# Approximate values from a learned model (not simulated directly)

* Sr2CaPb2OS6 (space group P-421m, No. 113), (100)-oriented surface, from the bulk band edges: ML-HSE06 ionization potential 5.98 eV
* MgZrN2 (space group I-42d, No. 122), (310)-oriented surface, from the bulk band edges: ML-HSE06 ionization potential 4.58 eV
* Mg2LuTaO6 (space group P21/c), (10-1) surface, from the bulk band edges: ML-HSE06 ionization potential 7.74 eV
* MnZrO4 (space group I41md, No. 109), (112)-oriented surface, from the bulk band edges: ML-HSE06 ionization potential 8.11 eV